Properties predicted by machine learning for materials that may not exist (not first-principles results):

With ML-r2SCAN, we obtain for NiTaO₃ in #12 a birefringence of 0.372.

Calculations on Co₃MnO₄ in #44 with ML-HSE06 yield a birefringence of 0.046.

With ML-r2SCAN, we obtain for Sb₂Ge₂O₅(GeO₃)₂ in #14 a birefringence of 0.068.

Calculations on Y2Nb3Se5I3O19 in P-1 with ML-r2SCAN and r2SCAN+rVV10 yield a birefringence of 0.282.

Calculations on Ce₃GdSe₄ICl₃ in #38 with ML-r2SCAN and r2SCAN+rVV10 yield a birefringence of 0.229.

Calculations on ZnInAlSeTe₃ in #1 with ML-r2SCAN yield a birefringence of 0.066.

With ML-r2SCAN, we obtain for Rb₅NiO₄ in #61 a birefringence of 0.049.

Calculations on InAlTeO₆ in #102 with ML-HSE06 yield a birefringence of 0.084.

With ML-r2SCAN, of the electrons alone, at long wavelengths, we obtain for BaMg2Ta2NbF21 in P21/m a birefringence of 0.010.

Calculations on Na₂V₂GeN₂O₁₁ in #1 with ML-r2SCANh, of the electrons alone, at long wavelengths yield a birefringence of 0.258.

With ML-r2SCAN, we obtain for Li₃Sr₂C₆O₆N₆F in #176 a birefringence of 0.320.

With ML-HSE06, we obtain for Cd₅GaAgSe₂S₅ in #157 a birefringence of 0.019.

With ML-HSE06, we obtain for Ta₃Co₄Te₄WO₂₄ in #15 a birefringence of 0.157.

Calculations on Na2Al2Si3O10 in P3m1 with ML-r2SCAN yield a birefringence of 0.008.

Calculations on MgSe in #186 with ML-r2SCAN, of the electrons alone, at long wavelengths yield a birefringence of 0.018.

With ML-HSE06, we obtain for SnVBr6 in P-1 a birefringence of 0.265.

With ML-HSE06, we obtain for Ba₃Ti₅Pb₂S₉O₈ in #194 a birefringence of 0.295.

With ML-r2SCAN+U and HSE06, we obtain for SrNi₂S₄ in #11 a birefringence of 0.524.

With ML-r2SCANh, of the electrons alone, at long wavelengths, we obtain for PbLa₂(SeO₃)₄ in #25 a birefringence of 0.060.

Calculations on Cd3Te2S in Cc with ML-r2SCAN, of the electrons alone, at long wavelengths yield a birefringence of 0.011.

Calculations on BiGa₇(BF₄)₈ in #121 with ML-HSE06 yield a birefringence of 0.016.

Calculations on CsLiSO₄ in #4 with ML-r2SCAN yield a birefringence of 0.008.

With ML-HSE06, we obtain for Ra2Al4B4SO13 in Cmcm a birefringence of 0.033.

Calculations on BaSnS₂ in #14 with ML-r2SCAN and r2SCAN+rVV10 yield a birefringence of 0.123.

Calculations on CuGe₃Mo₂O₁₁ in #12 with ML-HSE06 yield a birefringence of 0.344.

With ML-r2SCAN, of the electrons alone, at long wavelengths, we obtain for BaNdScZrO₆ in #4 a birefringence of 0.033.

With ML-HSE06, we obtain for ScV(PO₄)₂ in #12 a birefringence of 0.082.

Calculations on BaZnWO₅ in #15 with ML-HSE06 yield a birefringence of 0.076.

With ML-HSE06, we obtain for BaSrAlH₇ in #9 a birefringence of 0.032.

Calculations on TlLuS₂ in #166 with ML-HSE06 yield a birefringence of 0.133.

Calculations on Na2PbO3 in C2/m with ML-HSE06 yield a birefringence of 0.220.

Calculations on GaGeAsTe in R3m with ML-HSE06 yield a birefringence of 0.408.